Estimates for ideal, clean interfaces

When Cs (100) with a ZrSiS (001) overlayer is calculated with ML-predicted r²SCAN+rVV10, the W_sep is 0.8 J/m².
When PbSe (110) with a ScNiSb (110) overlayer is calculated with ML-predicted r²SCAN+rVV10, the W_sep is 2 J/m².
When P6222 NbGe2(10-10) on Fm-3m YN(100) is calculated with ML-predicted r²SCAN+rVV10 (remark: this method failed a lab check: work of separation), the W_sep is 1.9 J/m².
When RbCaF3 (100) with a Zr2Ni (110) overlayer is calculated with ML-predicted r²SCAN+rVV10 (remark: this method failed a lab check: work of separation), the W_sep is 1.3 J/m².
We ran ML-predicted r²SCAN+rVV10 on Fm-3m Pt(111) on Pm-3m LaSn3(100) and found that its W_sep is 3.5 J/m².
When Fm-3m LaMg3(100) on Fd-3m HfMo2(100) is calculated with ML-predicted r²SCAN+rVV10, the W_sep is 3.5 J/m².
When HfB12 (100) with a HoTl (100) overlayer is calculated with ML-predicted r²SCAN+rVV10, the W_sep is 4 J/m².
When ZrN (100) with a TiW (110) [bcc (110)] overlayer is calculated with ML-predicted r²SCAN+rVV10, the W_sep is 2.7 J/m².
When Ir2Si (001) with a Nb (100) overlayer is calculated with ML-predicted r²SCAN+rVV10, the W_sep is 5.2 J/m².
We ran ML-predicted r²SCAN+rVV10 on cubic PbTiO3 (100) with a NaN3 (11-20) overlayer and found that its W_sep is 0.8 J/m².
We ran ML-predicted r²SCAN+rVV10 on SiC (110) [F-43m] with an YPt2 (110) overlayer (remark: this method failed a lab check: work of separation) and found that its W_sep is 3.4 J/m².
When Ru (0001) with a Mo5Ge3 (101) overlayer is calculated with ML-predicted r²SCAN+rVV10, the W_sep is 4.6 J/m².
When Pm-3m MgAu(100) on Pm-3n Mo3Ga(100) is calculated with ML-predicted r²SCAN+rVV10, the W_sep is 3 J/m².
When RuP2 (010) with a Nb (110) overlayer is calculated with ML-predicted r²SCAN+rVV10 (remark: this method failed a lab check: work of separation), the W_sep is 3.9 J/m².
When Al (110) with a CuAu3 (111) overlayer is calculated with ML-predicted r²SCAN+rVV10, the W_sep is 2.5 J/m².
When YCuO2 (11-22) with a NdSe (100) overlayer is calculated with ML-predicted r²SCAN+rVV10 (remark: this method failed a lab check: work of separation), the W_sep is 1.4 J/m².